Estimates from a network trained on simulations for real and hypothetical materials (not first-principles results):

ML-DFT-r2SCAN run on gadolinium orthogallate (space group Pnma, #62) finished: energy offset ΔE to the next same-spin valence band = 0.000 eV
ML-DFT-r2SCAN run on SnMnNa₂Cs₄F₁₂ (space group P-1, #2) finished: energy offset ΔE to the next same-spin valence band = 0.083 eV
ML-DFT-r2SCAN run on strontium protactinium vanadium oxide (Sr₂₄PaV₁₅O₆₄) (space group R3m, #160) finished: energy offset ΔE to the next same-spin valence band = 0.002 eV
ML-r2SCAN+U run on iron molybdenum fluoride (FeMoF₆) (space group Imma, #74) finished: energy offset ΔE to the next same-spin valence band = 0.116 eV
ML-r2SCAN+U run on CrYTe₂O₈ (space group P2/c, #13) finished: energy offset ΔE to the next same-spin valence band = 0.013 eV
ML-DFT-r2SCAN run on cesium potassium gadolinium fluoride (Cs₂KGdF₆) (space group I4/m, #87) finished: energy offset ΔE to the next same-spin valence band = 0.000 eV
ML-r2SCAN+rVV10 run on FeGa₂As₉H₁₈O₁₈ (space group C2, #5) finished: energy offset ΔE to the next same-spin valence band = 0.065 eV
ML-r2SCAN+U+rVV10 run on thallium manganese chromium fluoride (TlMnCrF₆) (space group P312, #149) finished: energy offset ΔE to the next same-spin valence band = 0.167 eV
ML-r2SCAN+rVV10 run on USe2Cl2 (space group P-1) finished: energy offset ΔE to the next same-spin valence band = 0.056 eV
ML-DFT-r2SCAN run on LaCrO₅H (space group P2₁/c, #14) finished: energy offset ΔE to the next same-spin valence band = 0.002 eV
ML-r2SCAN+U run on CuNbMnRbF₆ (space group C2/m, #12) finished: energy offset ΔE to the next same-spin valence band = 0.077 eV
ML-r2SCAN+rVV10 run on UTlBr₂Cl₈ (space group P-1, #2) finished: energy offset ΔE to the next same-spin valence band = 0.154 eV